Values estimated by a neural network

Compound & Method & Remark & Static dielectric constant \\
\hline
melt-quenched amorphous Bi2O3-SrO (39.9 mol% Bi2O3, balance SrO) & ML-r2SCAN & a learned potential made the glass & 16.5 \\
melt-quenched amorphous Si0.95C0.05 (density 2.411 g/cm³) & ML-r2SCAN & a learned potential made the glass & 17.6 \\
amorphous Nb94Zn4Sb2 oxide & ML-r2SCAN & a learned potential made the glass & 24.1 \\
melt-quenched amorphous Ga2O3-In2O3-Al2O3-SnO2 (21.4 mol% SnO2, 19.6 mol% In2O3 and 17.9 mol% Al2O3, balance Ga2O3) & ML-r2SCAN & a learned potential made the glass & 12.3 \\
melt-quenched amorphous B2O3-SiO2-ZnO (32.5 mol% B2O3 and 19.9 mol% ZnO, balance SiO2) & ML-r2SCAN & a learned potential made the glass & 4.55 \\
melt-quenched amorphous Al0.48Sc0.36Hf0.16O0.63N0.63 & ML-r2SCAN & a learned potential made the glass & 16.7 \\
amorphous Si67P19Ba14 oxide & ML-r2SCAN & a learned potential made the glass & 5.49 \\
amorphous Ti47Nb37Si16 oxide & ML-r2SCAN & a learned potential made the glass & 20.4 \\